{"formula": "Ni2HTeO6", "sg": "P1", "xc": "ML-HSE06", "electronic polarisability [Å³ per formula unit]": 13.3}
{"formula": "BaSrTeSe", "sg": "R3m", "xc": "ML-r2SCAN and r2SCAN+rVV10", "electronic polarisability [Å³ per formula unit]": 20.7}
{"formula": "CaPtIrO6 (calcium platinum iridium oxide)", "sg": "P-31c", "xc": "ML-HSE06", "electronic polarisability [Å³ per formula unit]": 18.9}
{"formula": "HfTiSn2Ge4 (hafnium titanium tin germanide)", "sg": "P2", "xc": "ML-HSE06", "electronic polarisability [Å³ per formula unit]": 31.4}
{"formula": "LaGaFeBiO6", "sg": "Cm", "xc": "ML-PBEsol+U", "electronic polarisability [Å³ per formula unit]": 19.2}
{"formula": "Pt2Rh2O7 (platinum rhodium oxide)", "sg": "Fd-3m", "xc": "ML-r2SCAN", "electronic polarisability [Å³ per formula unit]": 22.2}
{"formula": "Sr2BaTe3", "sg": "Pm", "xc": "ML-HSE06", "electronic polarisability [Å³ per formula unit]": 33.0}
{"formula": "Sr2Ta2O7 (strontium tantalum oxide)", "sg": "Cmcm", "xc": "ML-HSE06", "electronic polarisability [Å³ per formula unit]": 18.6}